README: all listed values are machine-learned estimates of what the stated method would give and should not be cited as calculations or measurements. Some random noise has been added.

The entry for Li substituting for La immediately neighbouring the Cu-on-La substitution in rhombohedral LaAlO3 records the estimated HSE06 binding energy (cost of moving the two defects far apart, all species neutral) as about -0.02 eV.
For a system consisting of the 1NN complex of substitutional P on the B site with the N vacancy in bulk hexagonal BN, the estimated HSE06 binding energy (separated minus paired, all defects neutral) is about 4.55 eV.
When one As atom in place of a host Al atom as a nearest neighbour of the Zn_Al substitutional defect in Al2O3 (C2/m) is treated with estimated HSE06, the pair binding strength (energy by which the neutral pair lies below its separate neutral constituents) is about 5.7 eV.
Estimated HSE06 defect-defect binding energy for the nearest-neighbour configuration of F at an interstitial site and Cd on the In sublattice in zinc-blende InP (remark: all defects neutral): 0.5 eV.
